Calculated results with some random noise added

InGaZnO4 (P2/m), H interstitial next to an extra, interstitial H atom, an ordered alloy by approximate HSE06 => binding energy with pair and constituents neutral -0.05 eV
monoclinic HfO2, nearest-neighbour configuration of the N-on-O substitution and a vacancy left by a missing O atom by approximate HSE06 => defect-pair binding energy for N_O(-1) + v_O(+2) → N_O–v_O(+1) 0.74 eV
4H-SiC (P63mc), first-neighbour pair formed by the Be_Si substitutional defect and Cl on the C sublattice by approximate HSE06 => binding energy of the pair in charge state 0 3.54 eV
wurtzite GaN, complex of the V_Ga defect and a single Zn atom replacing Ga at nearest-neighbour separation by approximate HSE06 (remark: Zn_Ga–v_Ga(+1) can rearrange into a lower defect; the host may rearrange around Zn_Ga–v_Ga(+1); Zn_Ga–v_Ga can rearrange into a lower defect) => binding energy associated with Zn_Ga(0) + v_Ga(+1) → Zn_Ga–v_Ga(+1) 1.58 eV
c-Si, C_Si-V_Si complex by approximate HSE06 (remark: the host may rearrange around v_Si(-2)) => pair binding energy for a Fermi level at the conduction band's bottom 0.48 eV
m-ZrO2, Al on the Zr site next to a N_O substitution by approximate HSE06 (remark: the host may rearrange around Al_Zr–N_O(0)) => fixed-charge binding energy (q = 0) 1.16 eV